According to ML-HSE06 + SOC, the indium arsenide–In$_{0.875}$Ga$_{0.125}$As$_{0.3125}$P$_{0.6875}$ heterointerface, strained to GaSb (001) (remark: this method failed a lab check) has an electron barrier from the first layer into the second layer of 0.32 eV.
At the ML-HSE06 + SOC level, the Mg$_{0.375}$Hg$_{0.625}$Se–zinc telluride heterointerface, strained to InP (001) (remark: this method failed a lab check) shows an electron barrier from the first layer into the second layer of 1.72 eV.
At the ML-HSE06 + SOC level, the GaSb$_{0.8125}$As$_{0.1875}$–gallium antimonide heterointerface, strained to InP (001) (remark: this method failed a lab check) shows an electron barrier from the first layer into the second layer of 0.18 eV.
According to ML-HSE06 + SOC, the Ga$_{0.8125}$Al$_{0.1875}$N–Ga$_{0.6875}$In$_{0.3125}$N heterointerface, strained to GaN (0001) (remark: this method failed a lab check) has an electron barrier from the first layer into the second layer of -1.05 eV.
According to ML-HSE06 + SOC, the Al$_{0.5}$Ga$_{0.5}$P$_{0.8125}$Sb$_{0.1875}$–AlSb$_{0.1875}$P$_{0.8125}$ heterointerface, strained to GaAs (001) (remark: this method failed a lab check) has an electron barrier from the first layer into the second layer of -0.24 eV.
According to ML-HSE06 + SOC, CdTe/Hg0.5625Mg0.4375Te on In0.8125Ga0.1875Sb(001) (remark: this method failed a lab check) has an electron barrier from the first layer into the second layer of -0.30 eV.
At the ML-HSE06 + SOC level, the Ga$_{0.75}$In$_{0.25}$As–Ga$_{0.8125}$In$_{0.1875}$As heterointerface, strained to AlAs$_{0.75}$Sb$_{0.25}$ (001) (remark: this method failed a lab check) shows an electron barrier from the first layer into the second layer of 0.04 eV.
At the ML-HSE06 + SOC level, the Hg$_{0.125}$Zn$_{0.875}$S$_{0.3125}$Se$_{0.6875}$–Ga$_{0.4375}$In$_{0.5625}$P heterointerface, strained to GaAs (001) (remark: this method failed a lab check) shows an electron barrier from the first layer into the second layer of 0.20 eV.
According to ML-HSE06 + SOC, the Ga$_{0.125}$In$_{0.875}$Sb–Al$_{0.1875}$In$_{0.8125}$Sb heterointerface, strained to In$_{0.625}$Al$_{0.375}$Sb (001) (remark: this method failed a lab check) has an electron barrier from the first layer into the second layer of 0.26 eV.
At the ML-HSE06 + SOC level, the MgTe$_{0.0625}$S$_{0.9375}$–Ga$_{0.5625}$In$_{0.4375}$As heterointerface, strained to MgS$_{0.8125}$Se$_{0.1875}$ (110) (remark: this method failed a lab check) shows an electron barrier from the first layer into the second layer of -0.88 eV.
According to ML-HSE06 + SOC, the Ga$_{0.4375}$In$_{0.5625}$As–InP$_{0.125}$As$_{0.875}$ heterointerface, strained to GaSb (001) (remark: this method failed a lab check) has an electron barrier from the first layer into the second layer of 0.00 eV.
At the ML-HSE06 + SOC level, Hg0.5625Zn0.4375S/In0.625Ga0.375P on Al0.0625Ga0.9375As(001) (remark: this method failed a lab check) shows an electron barrier from the first layer into the second layer of 0.85 eV.
According to ML-HSE06 + SOC, the Al$_{0.6875}$In$_{0.3125}$As–GaSb$_{0.25}$As$_{0.75}$ heterointerface, strained to GaAs$_{0.625}$Sb$_{0.375}$ (001) (remark: this method failed a lab check) has an electron barrier from the first layer into the second layer of -0.47 eV.
At the ML-HSE06 + SOC level, the Ga$_{0.5}$In$_{0.5}$As–aluminum phosphide heterointerface, strained to GaAs$_{0.875}$P$_{0.125}$ (001) (remark: this method failed a lab check) shows an electron barrier from the first layer into the second layer of 0.02 eV.
According to ML-HSE06 + SOC, Zn0.8125Mg0.1875Se/Hg0.25Mg0.75S on Si(110) (remark: this method failed a lab check) has an electron barrier from the first layer into the second layer of -0.42 eV.
According to ML-HSE06 + SOC, the In$_{0.75}$Ga$_{0.25}$As$_{0.75}$Sb$_{0.25}$–In$_{0.5}$Al$_{0.4375}$Ga$_{0.0625}$As$_{0.875}$Sb$_{0.125}$ heterointerface, strained to In$_{0.75}$Ga$_{0.25}$As (001) (remark: this method failed a lab check) has an electron barrier from the first layer into the second layer of 0.45 eV.
At the ML-HSE06 + SOC level, the In$_{0.3125}$Ga$_{0.6875}$As$_{0.25}$Sb$_{0.75}$–Ga$_{0.4375}$Al$_{0.5625}$Sb heterointerface, strained to AlAs$_{0.25}$Sb$_{0.75}$ (110) (remark: this method failed a lab check) shows an electron barrier from the first layer into the second layer of 0.57 eV.
According to ML-HSE06 + SOC, the germanium–Zn$_{0.6875}$Hg$_{0.3125}$S heterointerface, strained to Si$_{0.0625}$Ge$_{0.9375}$ (110) (remark: this method failed a lab check) has an electron barrier from the first layer into the second layer of -0.42 eV.
At the ML-HSE06 + SOC level, the Al$_{0.875}$Ga$_{0.125}$As$_{0.1875}$Sb$_{0.8125}$–aluminum antimonide heterointerface, strained to GaSb (001) (remark: this method failed a lab check) shows an electron barrier from the first layer into the second layer of 0.09 eV.
At the ML-HSE06 + SOC level, the Ga$_{0.75}$In$_{0.25}$N–Al$_{0.625}$In$_{0.375}$N heterointerface, strained to GaN (0001) (remark: this method failed a lab check) shows an electron barrier from the first layer into the second layer of 0.29 eV.
According to ML-HSE06 + SOC, the In$_{0.1875}$Al$_{0.125}$Ga$_{0.6875}$As–Ga$_{0.1875}$Al$_{0.8125}$As heterointerface, strained to In$_{0.75}$Al$_{0.25}$P (001) (remark: this method failed a lab check) has an electron barrier from the first layer into the second layer of 0.38 eV.
According to ML-HSE06 + SOC, the silicon–Si$_{0.59375}$Ge$_{0.28125}$Sn$_{0.125}$ heterointerface, strained to Si$_{0.75}$Ge$_{0.25}$ (110) (remark: this method failed a lab check) has an electron barrier from the first layer into the second layer of -0.02 eV.
At the ML-HSE06 + SOC level, In0.5Ga0.5P/In0.4375Al0.375Ga0.1875P on GaAs(001) (remark: this method failed a lab check) shows an electron barrier from the first layer into the second layer of 0.01 eV.
According to ML-HSE06 + SOC, In0.5625Ga0.4375As0.9375P0.0625/In0.1875Al0.8125As0.625Sb0.375 on InP(001) (remark: this method failed a lab check) has an electron barrier from the first layer into the second layer of 0.96 eV.